# Values estimated by a neural network for materials that may not exist

Task: estimate the ML-DFT (r2SCAN) result for monoclinic Sb2Pt2Ag3 (space group No. 12).
Answer: ΔE_f -0.13 eV per atom